In place of calculations or measurements, all entries below give a machine-learned model's estimate of what the named method would yield. Some random noise has been added.

The ML-predicted r²SCAN number for the segregation energy (negative when the best interface site is more stable than a site inside the semiconductor) of the nickel interstitial at the interface of Si (001) with an overlayer of PtGe (remark: an idealized interface) is -0.9 eV.
For a vacancy of Si next to Ba on Si's site in zinc-blende SiGe (F-43m, an ordered alloy), the E_bind for neutral pair from neutral constituents (positive means attraction) expected from ML-predicted HSE06 is 3.0 eV.
The relaxed separation energy per unit area for the Pd (111)/RuO2 (110) (rutile type) stack with 12.8 atoms of titanium per square nanometre between the layers (remark: this method has passed no lab check, and failed one on pairs that react), according to ML-predicted r2SCAN+rVV10, is 4.1 J m⁻².
Entry for Ag on Ce's site next to interstitial Ti in ceria (CeO2) (Fm-3m): ML-predicted HSE06 binding energy of the complex (neutral pair from neutral constituents, positive = bound) = about 5.6 eV.
